ML estimates for known or invented materials (not first-principles results):

We ran ML-DFT (r2SCAN) on hexagonal LiNaO2 in P63/mmc and found that its me* is 0.7 m0.
We ran ML-DFT (r2SCAN) on rhombohedral In2Zr3Hf3F30 in R-3c and found that its shear modulus is 46 GPa.
When trigonal Pd2MgSc3 in P-3m1 is calculated with ML-DFT (r2SCAN), the electron-phonon resistivity at 300 K is 47 micro-ohm cm.
We ran ML-DFT (r2SCAN) on MnV10CuSn4P3 in P4/nmm and found that its formation energy from the elements is -0.4 eV per atom.
We ran ML-r2SCAN+rVV10 with HSE06 band edges on the trigonal SrMg2Sb2(10-11)/tetragonal Ba2SnO4(001) heterojunction and found that its valence band offset of SrMg2Sb2 with respect to Ba2SnO4 is 3.2 eV.
We ran ML-r2SCAN+rVV10 on a-Si0.97B0.03OxNy (N/(N+O) = 0.6) (remark: a learned potential made the glass) and found that its elastic modulus (E) is 184 GPa.
When an arsenic-on-phosphorus substitution (As_P) in trigonal Ir2YP2 in P3221 (under the most favorable growth conditions for the defect) is calculated with ML-r2SCAN with HSE06 band edges (remark: further charges may be stable), the midgap formation energy is 0.2 eV.
We ran ML-r2SCAN+rVV10 on NaPH2O2 (2L) (remark: this method failed a lab check) and found that its ideal work of separation is 0.18 J m-2.